Within ML-r2SCAN+rVV10 with HSE06 band edges, Pt on Mg's site in MgCd3Te4 (space group Amm2) (in the growth that favours it most) (remark: further charges may be stable) is found to have a formation energy with Fermi level in mid gap of 1.8 eV.
Within ML-hybrid DFT (HSE06), a Ba-on-Sr antisite defect in Ba2O7Sn2Sr (space group I4/mmm) (remark: further charges may be stable) is found to have a transition level above valence band (0/-1) of 4.2 eV.
The (001) surface of LaPd4Sn4 (space group I4/m) was studied in ML-DFT (r2SCAN), where its work function equals 4.1 eV.
Within ML-r2SCAN+rVV10 with HSE06 band edges, P63/mmc AuSn(10-11) on P-3m1 ZrSe2(0001) (remark: this method failed a lab check) is found to have an electron barrier of 0.2 eV.
A (1-10) slab of Al3Mg2P11S3Zn3 (space group P-1) (from the bulk band edges) was studied in ML-hybrid DFT (HSE06), where its ionization potential equals 5.8 eV.
A (100) slab of Li2Se (space group Pn-3m) (from the bulk band edges) was studied in ML-hybrid DFT (HSE06), where its ionization potential equals 4.9 eV.
Within ML-r2SCAN+rVV10 with HSE06 band edges, iron(110)/barium tungstate (101) (scheelite structure) is found to have an electron barrier of 1.8 eV.
A (011) slab of GeMn2Ni11Zn2 (space group P2/c) was studied in an ML model of the study of adsorption in HSE06+D4 (starting from r2SCAN's structures), where its adsorption energy of H by HSE06+D4 equals -0.9 eV.
Within ML-r2SCAN with HSE06 band edges, P on Cr's site in LaCrTeO6 (space group P-43m) (in the growth that favours it most) (remark: further charges may be stable) is found to have a formation energy with Fermi level in mid gap of 1.7 eV.
Within ML-HSE06 on a learned potential's paths, interstitial Rb diffusion in AlRb2Te4Tl (space group I-42m) (ion charge: 1, path: the easiest) is found to have a migration barrier of 0.2 eV.
Within ML-r2SCAN+rVV10 with HSE06 band edges, a SrCaSi(001)/BaMg2Bi2(0001) junction is found to have a valence offset (film less substrate) of 0.0 eV.
P2S3 (space group C2/m) was studied in ML-r2SCAN+rVV10, where its energy of formation equals -0.1 eV per atom.